Estimated by a model fitted to DFT

Calculations on N on the O sublattice immediately neighbouring the Br-on-O substitution in monoclinic HfO2 (P21/c) with ML-HSE06 yield a binding energy in the neutral charge state of 4.11 eV.
With ML-estimated HSE06, we obtain for S substituting for N immediately neighbouring Te at a site normally held by N in wurtzite AlN (P63mc) a stabilization energy of the pair in S_N(+1) + Te_N(+1) → S_N–Te_N(+2) of -0.4 eV.